Estimates, from a fitted model

# ML-estimated melting temperature [K]; ML-estimated Debye temperature θ_D [kelvin]; ML-estimated thermal conductivity κ [W m⁻¹ K⁻¹]; ML-estimated bulk modulus [GPa]
Li3Sb2Br9: 630 160 0.496 15.9
Li2ZnGa2Br10: 585 160 0.96 14.7
ScNa3Cl6: 842 260 1.52 20.1
NbRbSeBr4: 713 120 0.56 11.7
tetragonal Ta4Cl3 (space group I4/mmm): 1484 200 3.60 61
CaMn5: 1317 350 5.5 72
SbAuCl6: 375 120 0.84 10.4
Tm2Yb2B2O9: 2172 450 4.11 154